Estimated by a model fitted to DFT

Formula  Symmetry  System  Method  Result
InGaZnO4  P2/m  Li_i interstitial beside W replacing a Ga atom, an ordered alloy  ML-predicted HSE06  fixed-charge binding energy for W_Ga(+2) + Li_i(+1) → W_Ga–Li_i(+3) -0.6 eV
wurtzite BeO  -  H interstitial next to Si on the Be sublattice  surrogate HSE06  binding energy for E_F pinned at the valence band's top -1.62 eV